Pt(001) on LiAlO2(100) (γ-LiAlO2 structure) was studied in ML-r2SCAN+rVV10 with HSE06 band edges, where its Ec − EF at the interface equals 3.06 eV.

Na(110) on Al2O3(01−12) (corundum structure) was studied in ML-r2SCAN+rVV10 with HSE06 band edges, where its Ec − EF at the interface equals 2.90 eV.

Within ML-r2SCAN+rVV10 with HSE06 band edges, Ti(0001) bonded to Mg₂SiO₄(100) is found to have an Ec − EF at the interface of 2.07 eV.

Within ML-r2SCAN+rVV10 with HSE06 band edges, Al₃Sc(111) bonded to LiCl(001) is found to have an Ec − EF at the interface of 3.82 eV.

Ga(010) bonded to BeAl₂O₄(101) was studied in ML-r2SCAN+rVV10 with HSE06 band edges, where its Ec − EF at the interface equals 4.23 eV.

Within ML-r2SCAN+rVV10 with HSE06 band edges, Sb(0001) bonded to Y₂Si₂O₇(111) is found to have an Ec − EF at the interface of 3.27 eV.

Within ML-r2SCAN+rVV10 with HSE06 band edges, Nb(110) bonded to Si₂N₂O(110) is found to have an Ec − EF at the interface of 3.62 eV.

Within ML-r2SCAN+rVV10 with HSE06 band edges, NiAl(110) on Nb2O5(111) (B-type pentoxide structure) is found to have an Ec − EF at the interface of 0.39 eV.

Within ML-r2SCAN+rVV10 with HSE06 band edges, Hf(0001) bonded to BaO-ended BaZrO₃(001) is found to have an Ec − EF at the interface of 0.47 eV.

CoAl(110) bonded to NaCl(001) was studied in ML-r2SCAN+rVV10 with HSE06 band edges, where its Ec − EF at the interface equals 3.12 eV.

CuPd(110) on Al-ended LiAlO2(101) (γ-LiAlO2 structure) was studied in ML-r2SCAN+rVV10 with HSE06 band edges, where its Ec − EF at the interface equals 3.56 eV.

Within ML-r2SCAN+rVV10 with HSE06 band edges, Au(111) bonded to BeO(101̄0) is found to have an Ec − EF at the interface of 5.92 eV.

Li(110) bonded to PbF₂(111) was studied in ML-r2SCAN+rVV10 with HSE06 band edges, where its Ec − EF at the interface equals 1.33 eV.

Ru(0001) bonded to YF₃(111) was studied in ML-r2SCAN+rVV10 with HSE06 band edges, where its Ec − EF at the interface equals 4.17 eV.

CuPd(110) on CaTiO3(100) (orthorhombic perovskite structure) was studied in ML-r2SCAN+rVV10 with HSE06 band edges, where its Ec − EF at the interface equals 0.45 eV.

W(110) bonded to KMgF₃(110) was studied in ML-r2SCAN+rVV10 with HSE06 band edges, where its Ec − EF at the interface equals 3.19 eV.

Within ML-r2SCAN+rVV10 with HSE06 band edges, Pb(111) on In2O3(110) (bixbyite structure) is found to have an Ec − EF at the interface of -0.17 eV.

Sr(001) bonded to CaMoO₄(112) was studied in ML-r2SCAN+rVV10 with HSE06 band edges, where its Ec − EF at the interface equals 0.32 eV.

Sb(0001) on YVO4(110) (zircon structure) was studied in ML-r2SCAN+rVV10 with HSE06 band edges, where its Ec − EF at the interface equals 0.42 eV.

Co(0001) on MgO(110) (rock salt structure) was studied in ML-r2SCAN+rVV10 with HSE06 band edges, where its Ec − EF at the interface equals 3.01 eV.

Re(0001) bonded to Na₂O(111) was studied in ML-r2SCAN+rVV10 with HSE06 band edges, where its Ec − EF at the interface equals 2.60 eV.

CuPd(110) bonded to LiYF₄(101) was studied in ML-r2SCAN+rVV10 with HSE06 band edges, where its Ec − EF at the interface equals 4.57 eV.

Ni(111) bonded to CdF₂(110) was studied in ML-r2SCAN+rVV10 with HSE06 band edges, where its Ec − EF at the interface equals 0.74 eV.

Within ML-r2SCAN+rVV10 with HSE06 band edges, Sr(001) on LaInO3(010) (orthorhombic perovskite structure) is found to have an Ec − EF at the interface of 0.96 eV.